Compound	Symmetry	System	Theory	Remark	Result
Y<sub>2</sub>NiIrZn	Imm2	-	ML-r²SCAN	-	G-modulus 37.8 GPa
Li<sub>6</sub>Mo<sub>2</sub>WSe<sub>12</sub>	Pma2	Nb<sub>Mo</sub>	ML-DD-RSH-CAM	further charges may be stable	ε(0/-1) − E<sub>v</sub> 0.83 eV
Zr<sub>3</sub>Ni<sub>2</sub>GeZn<sub>3</sub>	P-62m	-	ML-r²SCAN	-	intraband plasma frequency 2.93 eV
Rh(111)/α-MoB-type MoB(112)	-	-	ML-r²SCAN+rVV10	this method failed a lab check	work of separation W<sub>sep</sub> 4.86 J/m²
Sr<sub>5</sub>Bi<sub>2</sub>O<sub>2</sub>	P4/mmm	-	ML-r²SCAN and r²SCAN+rVV10	-	ε<sub>∞</sub> 7.42
amorphous Si81Mg11Co8 oxide	-	-	ML-r²SCAN+rVV10	a learned potential made the glass	Young's modulus 69 GPa
LiU<sub>2</sub>Te<sub>3</sub>	C2/m	-	ML-r²SCAN	-	formation energy per atom -1.14 eV/atom
V<sub>5</sub>Ge<sub>3</sub>	P6<sub>3</sub>/mcm	(11-23) face	ML-r²SCAN	-	WF 4.36 eV
amorphous hafnium lanthanum silicon aluminum oxynitride (Hf<sub>0.64</sub>La<sub>0.2</sub>Si<sub>0.11</sub>Al<sub>0.05</sub>O<sub>1.037</sub>N<sub>0.559</sub>)	-	-	ML-r²SCAN+rVV10	a learned potential made the glass	Young's modulus 130 GPa
amorphous silicon boron oxynitride (Si<sub>0.72</sub>B<sub>0.28</sub>O<sub>1.307</sub>N<sub>0.369</sub>)	-	-	ML-r²SCAN+rVV10	a learned potential made the glass	density 2.25 g/cm³
NiAu<sub>2</sub>	I4<sub>1</sub>/amd	-	ML-r²SCAN	without LO-TO splitting	top zone-centre optical mode 202 cm^-1
AuCu<sub>3</sub>/InAlP<sub>2</sub>(001) contact	-	-	ML-r²SCAN	-	interface energy 0.79 J/m²